# ML estimates for known or invented materials

ML-optB88-vdW run on triclinic hafnium scandium aluminum carbide Hf5Sc5Al4C6 (P1, no. 1) finished: formation enthalpy = -0.68 eV/atom
ML-r2SCAN+rVV10 run on rhombohedral intermetallic La2Pd3 (R-3m, no. 166) finished: formation enthalpy = -0.77 eV/atom
ML-SCAN run on BeCN2 (Pna21) finished: formation enthalpy = -0.60 eV/atom
ML-DFT (r2SCAN) run on ScMg2Ag2Zn (Pmc21) finished: formation enthalpy = -0.20 eV/atom
ML-r2SCAN+rVV10 run on tetragonal intermetallic AuAl3 (I-42d, no. 122) finished: formation enthalpy = -0.20 eV/atom
ML-r2SCAN+rVV10 run on triclinic intermetallic PdCu2Bi (P1, no. 1) finished: formation enthalpy = -0.03 eV/atom
ML-r2SCAN+rVV10 run on monoclinic potassium sodium scandium chloride K2NaScCl6 (P2_1/c, no. 14) finished: formation enthalpy = -2.40 eV/atom
ML-DFT-PBEsol run on Ga5Ag5PSe (P6/mmm) finished: formation enthalpy = -0.02 eV/atom
ML-DFT (r2SCAN) run on orthorhombic lanthanum americium nitride LaAm3N4 (Cmmm, no. 65) finished: formation enthalpy = -1.33 eV/atom
ML-r2SCAN+rVV10 run on triclinic Th5La2SrPo2N8 (P-1, no. 2) finished: formation enthalpy = -1.80 eV/atom
ML-DFT (r2SCAN) run on Al8TlGa5B4Pt9 (C2/m) finished: formation enthalpy = -0.65 eV/atom
ML-r2SCAN+rVV10 run on Y3Pb5 (P63/mmc) finished: formation enthalpy = -0.51 eV/atom